Estimated by a model fitted to DFT

monoclinic hafnium dioxide (P21/c, #14), N_i–Mn_i pair / ML-predicted DFT-HSE06 / binding energy E_b (> 0 is attractive) for (Mn_i–N_i)^{4-} formed from Mn_i^{1-} + N_i^{3-} -0.08 eV
zinc-blende indium(III) phosphide (F-43m, #216), Mo_In–Mg_In pair / surrogate DFT-HSE06 / binding energy E_b (> 0 is attractive) for (Mg_In–Mo_In)^{1+} formed from Mg_In^{1-} + Mo_In^{2+} 0.54 eV
cubic diamond (carbon), Te_C–Sn_C pair / ML-estimated DFT-HSE06 / binding energy E_b (> 0 is attractive) for (Sn_C–Te_C)^{1+} formed from Sn_C^{0} + Te_C^{1+} -1.61 eV
wurtzite aluminium nitride, B_Al–Ag_Al pair / ML-estimated DFT-HSE06 / binding energy E_b (> 0 is attractive) for (Ag_Al–B_Al)^{2-} formed from Ag_Al^{2-} + B_Al^{0} 0.36 eV
4H-carborundum, W_C–Sr_C pair / surrogate DFT-HSE06 / binding energy E_b (> 0 is attractive) for (Sr_C–W_C)^{3+} formed from Sr_C^{1+} + W_C^{2+} 0.3 eV
diamond cubic elemental silicon (Fd-3m, #227), K_i–Ge_Si pair / surrogate DFT-HSE06 / binding energy E_b (> 0 is attractive) for (Ge_Si–K_i)^{1+} formed from Ge_Si^{0} + K_i^{1+} 0.05 eV
2H-WSe2 (P63/mmc), I on Se's site next to a vacancy of Se / ML-estimated DFT-HSE06 / binding energy E_b (> 0 is attractive) for (I_Se–V_Se)^{1+} formed from I_Se^{1+} + V_Se^{0} 0.15 eV
alpha-gallium(III) nitride, B_Ga–As_Ga pair / surrogate DFT-HSE06 / binding energy E_b (> 0 is attractive) for neutral pair from neutral constituents 0.49 eV
wurtzite ZnO (P63mc), As on O's site next to interstitial Cl / surrogate DFT-HSE06 / binding energy E_b (> 0 is attractive) for (As_O–Cl_i)^{0} formed from As_O^{1-} + Cl_i^{1+} 0.95 eV
zinc-blende gallium(III) phosphide (F-43m, #216), Si_Ga–Be_Ga pair / estimated DFT-HSE06 / binding energy E_b (> 0 is attractive) for n-type limit, E_F = E_c 0.34 eV
θ-aluminium oxide, C_i–Cu_Al pair / ML-estimated DFT-HSE06 / binding energy E_b (> 0 is attractive) for (Cu_Al–C_i)^{4-} formed from Cu_Al^{2-} + C_i^{2-} -0.96 eV
indium gallium zinc oxide (InGaZnO4) (P2/m, #10), V_In–Ge_Ga pair, alloy in an ordered configuration / ML-estimated DFT-HSE06 / binding energy E_b (> 0 is attractive) for neutral pair from neutral constituents 1.83 eV
ordered Hf0.5Zr0.5O2 (Pc, #7), Cu_i–F_O pair, alloy in an ordered configuration / estimated DFT-HSE06 / binding energy E_b (> 0 is attractive) for Fermi level at the host's own trapped hole's level -0.5 eV
cuprite (dicopper oxide), Zr_Cu–Cl_O pair / ML-DFT-HSE06 / binding energy E_b (> 0 is attractive) for (Cl_O–Zr_Cu)^{2+} formed from Cl_O^{1+} + Zr_Cu^{1+} -0.51 eV
CuAu-I ordered InGaAs2 (P-4m2), Be on Ga's site next to Li on Ga's site, an ordered alloy / ML-predicted DFT-HSE06 / binding energy E_b (> 0 is attractive) for (Be_Ga–Li_Ga)^{1-} formed from Be_Ga^{1-} + Li_Ga^{0} 0.09 eV
β-trisilicon tetranitride, Li_i–Sn_Si pair / ML-estimated DFT-HSE06 / binding energy E_b (> 0 is attractive) for neutral pair from neutral constituents 1.04 eV
ZrSiO4 (I41/amd), O on Si's site next to a vacancy of O / ML-predicted DFT-HSE06 / binding energy E_b (> 0 is attractive) for (O_Si–V_O)^{1-} formed from O_Si^{1-} + V_O^{0} 2.7 eV
β-Ga2O3 (C2/m), Cu on Ga's site next to interstitial H / ML-DFT-HSE06 / binding energy E_b (> 0 is attractive) for neutral pair from neutral constituents 3.44 eV
zinc-blende aluminium arsenide, K_i–H_i pair / ML-estimated DFT-HSE06 / binding energy E_b (> 0 is attractive) for p-type limit, E_F = E_v -0.17 eV
monoclinic ZrO2 (P21/c), vacancy of O next to interstitial F / surrogate DFT-HSE06 / binding energy E_b (> 0 is attractive) for (V_O–F_i)^{1-} formed from V_O^{0} + F_i^{1-} 0.75 eV
hexagonal boron nitride, Mg_B–Li_B pair / ML-DFT-HSE06 / binding energy E_b (> 0 is attractive) for (Li_B–Mg_B)^{1+} formed from Li_B^{0} + Mg_B^{1+} 2.77 eV
bixbyite indium sesquioxide, Mn_i–Cu_In pair / ML-DFT-HSE06 / binding energy E_b (> 0 is attractive) for neutral pair from neutral constituents 4.13 eV
cubic boron monoarsenide, S_As–Al_B pair / estimated DFT-HSE06 / binding energy E_b (> 0 is attractive) for (Al_B–S_As)^{1-} formed from Al_B^{0} + S_As^{1-} 0.66 eV
A-type lanthanum(III) oxide, C_i–V_O pair / estimated DFT-HSE06 / binding energy E_b (> 0 is attractive) for neutral pair from neutral constituents 2.93 eV
germanium-I, F_i–O_Ge pair / surrogate DFT-HSE06 / binding energy E_b (> 0 is attractive) for neutral pair from neutral constituents 1.65 eV
zinc-blende gallium(III) arsenide, Ge_Ga–F_As pair / ML-predicted DFT-HSE06 / binding energy E_b (> 0 is attractive) for (F_As–Ge_Ga)^{1-} formed from F_As^{2-} + Ge_Ga^{1+} 1.36 eV